Approximate values: calculated results with some random noise added.

The entry for diffusion of interstitial Ru in carborundum (P63mc, hexagonal, 4H, neutral charge state) records the approximate DFT-r2SCAN three-dimensional diffusion barrier (upper limit) as 2.57 eV.
For a system consisting of the 1L PbI2/Ga (010) interface, the approximate r2SCAN+rVV10 work of adhesion W_adh for rigid separation is about 0.1 J/m2.
For Ga_Si at the a-Ti0.33Si0.67/Si contact (plane 4, site 1, 4 Si neighbours, sample 1), the change in electron barrier height (ΔΦB,n) at the approximate r2SCAN (VASP, unrelaxed) level of theory is about 0.7 eV.
When Ge on Al's site next to a vacancy of O in alpha-Al2O3 (R-3c) (remark: Ge_Al–v_O can rearrange into a lower defect) is treated with approximate DFT-HSE06, the (1−/2−) thermodynamic transition level below the conduction band edge is about 1.64 eV.
For the Al-Al pair (Al_{Ga}–Al_{Ga}) in beta-gallium sesquioxide, the approximate DFT-HSE06 E_bind for n-type limit, EF = Ec (isolated defects minus complex) is about -0.07 eV.
With approximate r2SCAN+rVV10, the work of separation per unit area for C2/m Ta2Te3(20-1) on Pnma SrCO3(101) (remark: this method failed a lab check: work of separation) is about 0.03 J/m2.
In this work, the dopant energy at the interface relative to that in bulk Al0.25Ga0.75As for cadmium substituted for aluminum or gallium at the interface between Al0.25Ga0.75As and the GaAs(001) substrate (0.78·10¹⁴ at./cm²) at the approximate DFT-r2SCAN level is 0.1 eV.
